Estimated by a model fitted to DFT

According to ML-predicted HSE, vacancy-assisted diffusion of substitutional K on Si sites in 3C-SiC (singly positive) has a migration barrier of 5.64 eV.
At the ML-estimated r²SCAN level, interstitial Ag (Ag_i) diffusion in α-quartz SiO2 (doubly positive) shows a migration barrier of 0.2 eV.